A fitted model's guesses for materials that may not exist.

crystal & method & work of separation without relaxation [J/m²] \\
\hline
Pb(111)/arsenene monolayer & ML-r2SCAN+rVV10 & 0.41 \\
Ti2CCl2/PtTe2 monolayer & ML-r2SCAN+rVV10 & 0.22 \\
monolayer PdSe2 on Sn(100) & ML-r2SCAN+rVV10 & 0.55 \\
monolayer WS2 on As(01-12) & ML-r2SCAN+rVV10 & 0.36 \\
monolayer BiOBr on ZrTe2 & ML-r2SCAN+rVV10 & 0.21 \\
NiTe2/WSi2N4 monolayer & ML-r2SCAN+rVV10 & 0.28 \\
Nb(100)/SnSe monolayer & ML-r2SCAN+rVV10 & 4.55 \\
Sb(01-12)/MoSSe monolayer (S side down) & ML-r2SCAN+rVV10 & 0.37 \\
Rh(111)/InSe monolayer & ML-r2SCAN+rVV10 & 1.19 \\
Bi(01-12)/BiOBr monolayer & ML-r2SCAN+rVV10 & 0.25 \\
TiSe2/BiOCl monolayer & ML-r2SCAN+rVV10 & 0.22 \\
Zn(10-10)/MoTe2 monolayer & ML-r2SCAN+rVV10 & 0.43 \\
Ru(10-10)/Bi2Se3 monolayer & ML-r2SCAN+rVV10 & 4.36 \\
Fe(110)/WS2 monolayer & ML-r2SCAN+rVV10 & 1.38 \\
monolayer WSe2 on Sb(01-12) & ML-r2SCAN+rVV10 & 0.35 \\
Sc(0001)/h-BN monolayer & ML-r2SCAN+rVV10 & 1.52 \\
NiSi2(110)/WSSe monolayer (Se side down) & ML-r2SCAN+rVV10 & 0.36 \\
Zr(0001)/ZrS2 monolayer & ML-r2SCAN+rVV10 & 3.31 \\
TaSe2/PtS2 monolayer & ML-r2SCAN+rVV10 & 0.30 \\
W(110)/α-In2Se3 monolayer (tetrahedral In down) & ML-r2SCAN+rVV10 & 5.14 \\
monolayer Bi2Se3 on Nb2CS2 & ML-r2SCAN+rVV10 & 0.27 \\
monolayer α-In2Se3 (octahedral In down) on Au(111) & ML-r2SCAN+rVV10 & 0.72 \\
PdBi2/MoTe2 monolayer & ML-r2SCAN+rVV10 & 0.35 \\
monolayer TiS3 on Al(111) & ML-r2SCAN+rVV10 & 1.41 \\
ZrSiS/SnSe monolayer & ML-r2SCAN+rVV10 & 0.39 \\
TiTe2/ZrNCl monolayer & ML-r2SCAN+rVV10 & 0.22 \\
Ti(0001)/ZrSe2 monolayer & ML-r2SCAN+rVV10 & 2.65 \\
In(101)/Bi2Te3 monolayer & ML-r2SCAN+rVV10 & 0.46 \\
monolayer antimonene on Ag(100) & ML-r2SCAN+rVV10 & 0.89 \\
In(101)/WSe2 monolayer & ML-r2SCAN+rVV10 & 0.39 \\
Ti3C2Cl2/WSe2 monolayer & ML-r2SCAN+rVV10 & 0.28 \\
Td-MoTe2/Bi2Te3 monolayer & ML-r2SCAN+rVV10 & 0.25 \\